Estimated by a model fitted to DFT

compound  space group  system  theory  energy released by the reaction Ag_Hf(0) + W_Hf(+2) → Ag_Hf–W_Hf(+2) [eV]
HfZrO4  Pc  silver substituting for hafnium next to tungsten in place of one hafnium atom, an ordered alloy  ML-HSE06  0.34